Q: What does ML-r2SCAN give for Sc4Nb3Cu [Pm, #6]?
A: The reflectance (633 nm) is 60.1 %.

Q: What does ML-r2SCAN give for Sc5Al2GaAu12 [P422]?
A: The reflectance (633 nm) is 57.5 %.

Q: What does ML-r2SCAN give for V6ZnGa2Cu6 [P-3m1, #164]?
A: The reflectance (633 nm) is 55.7 %.

Q: What does ML-r2SCAN give for TaGa2Si [Cmmm, #65]?
A: The reflectance (633 nm) is 55.8 %.

Task: estimate the ML-r2SCAN result for LaPd2Sb2 [I4/mmm].
Answer: reflectance (633 nm) 50.2 %

Task: estimate the ML-r2SCAN result for TlCo6S8 [R-3, #148].
Answer: reflectance (633 nm) 44.0 %

Task: estimate the ML-r2SCAN result for Ba3Zn2Rh4 [C2/m, #12].
Answer: reflectance (633 nm) 50.8 %

Q: What does ML-r2SCAN+rVV10 give for SrIn3Bi4 [C2/m, #12]?
A: The reflectance (633 nm) is 70.3 %.

Q: What does ML-r2SCAN give for LaNdMg4Ga4Rh4 [Cmmm, #65]?
A: The reflectance (633 nm) is 55.9 %.

Q: What does ML-r2SCAN give for La2Ni4SbP3 [P-4m2, #115]?
A: The reflectance (633 nm) is 46.4 %.

Task: estimate the ML-r2SCAN result for Ca2Pd3Mg [R-3m, #166].
Answer: reflectance (633 nm) 61.2 %

Q: What does ML-r2SCAN give for ScTi2Rh3 [P4/mmm, #123]?
A: The reflectance (633 nm) is 48.2 %.